{"compound": "t-ZrO2 (001)/cubic CsF (110) interface, fit 3", "method": "ML-r2SCAN+rVV10", "shortest distance across [Å]": 2.12}
{"compound": "F-43m ZnSe(111)A on I4/mmm Bi2O2Se(101)", "method": "ML-r2SCAN+rVV10", "shortest distance across [Å]": 2.00}
{"compound": "monoclinic Cu2GeSe3 (010)/B2 PrHg (100) interface, fit 3", "method": "ML-r2SCAN+rVV10", "shortest distance across [Å]": 2.79}
{"compound": "tetragonal MoB (001)/hexagonal CdSe (11-20) interface", "method": "ML-r2SCAN+rVV10", "shortest distance across [Å]": 2.29}
{"compound": "orthorhombic Ca2Ga2O5 (010)/cubic Sr3SnO (110) interface", "method": "ML-r2SCAN+rVV10", "shortest distance across [Å]": 2.30}
{"compound": "F-43m BAs(110) on P63mc ZnO(10-10)", "method": "ML-r2SCAN+rVV10", "shortest distance across [Å]": 1.43}
{"compound": "I-4 Cu2ZnGeTe4(100) on P63mc AlN(10-10)", "method": "ML-r2SCAN+rVV10", "shortest distance across [Å]": 1.92}
{"compound": "cubic ZrIr3 (100)/cubic Ge (100) interface", "method": "ML-r2SCAN+rVV10", "shortest distance across [Å]": 2.40}
{"compound": "tetragonal Ba4As2O (001)/β-Mg2Si (110) interface", "method": "ML-r2SCAN+rVV10", "shortest distance across [Å]": 2.68}
{"compound": "orthorhombic V2MoO8 (010)/cubic AlP (110) interface", "method": "ML-r2SCAN+rVV10", "shortest distance across [Å]": 1.73}
{"compound": "cubic YNiBi (100)/hexagonal Hf (10-10) interface", "method": "ML-r2SCAN+rVV10", "shortest distance across [Å]": 2.51}
{"compound": "F-43m TiCoSb(100) on P4/nmm BaHBr(001)", "method": "ML-r2SCAN+rVV10", "shortest distance across [Å]": 2.43}
{"compound": "I4/mmm ZrH2(112) on Fm-3m SrO(100)", "method": "ML-r2SCAN+rVV10", "shortest distance across [Å]": 2.18}
{"compound": "inverse perovskite Ti3InN (110)/cubic SrS (100) interface, fit 2", "method": "ML-r2SCAN+rVV10", "shortest distance across [Å]": 2.51}
{"compound": "α-Al (110)/trigonal AgScSe2 (0001) interface, fit 2", "method": "ML-r2SCAN+rVV10", "shortest distance across [Å]": 2.58}
{"compound": "cubic TiN (100)/cubic CuCl (110) interface", "method": "ML-r2SCAN+rVV10", "shortest distance across [Å]": 1.97}